# Values estimated by a neural network for possibly hypothetical materials (not calculations)

compound  space group  theory  Fermi-level density of states [per eV per atom]
La4GeSe3  C2  ML-r²SCAN+rVV10  0.434
Hf3Ge  Pm-3m  ML-DFT-r2SCAN  0.73
Sr8Mn4CuPd9Au6  Cm  ML-DFT-r2SCAN  0.322
YCoIr  Imma  ML-DFT-r2SCAN  0.542
CuZn8Bi2  C2/m  ML-DFT-r2SCAN  0.297
La2Ni4ZnSn3  P-4m2  ML-DFT-r2SCAN  0.682
LaYN  C2/m  ML-r²SCAN+rVV10  0.562
Ca4Zn3Si  Pmm2  ML-DFT-r2SCAN  0.584
LaCaNi10  Pmmm  ML-DFT-r2SCAN  0.74
Mg2CrPt3S8  R-3m  ML-DFT-r2SCAN  0.239
Ca3Hf3Ti6AgMo3  P31m  ML-DFT-r2SCAN  0.82
Ti6CuPd7S13  P1  ML-DFT-r2SCAN  0.330
La8Ag2In  C2/m  ML-DFT-r2SCAN  0.99
Ta3Mn4AlN9  P21/m  ML-DFT-r2SCAN  0.169
Ca5AlSn2  I4/mcm  ML-DFT-r2SCAN  0.394
HfFe2Se  Cmcm  ML-DFT-r2SCAN  0.442